The Rh–Ni exchange defect in monoclinic Ga2Ni5Ge3Rh5 in No. 10 (charge: 0) was studied in ML-r²SCAN+rVV10, where its ΔE for site exchange of a nearby atom pair equals -0.07 eV.

amorphous SiO2/HfO2 with an oxide layer of 50% Eu and 50% Ho was studied in ML-r²SCAN (remark: a learned potential made the glass; this method failed a lab check; the HfO2 is largely crystalline), where its threshold voltage shift ΔVth equals -0.395 V.